Estimated by a model fitted to DFT

[surrogate HSE06] aluminum arsenide (AlAs), C-on-As substitution complexed with vanadium at an interstitial site (remark: shallow levels aren't counted): (1+/0) defect level above the top of the valence band = 1.13 eV
[ML-predicted HSE06] BN [F-43m], C(N)–Mo(B) complex (remark: shallow levels aren't counted): (2+/1+) defect level above the top of the valence band = 2.1 eV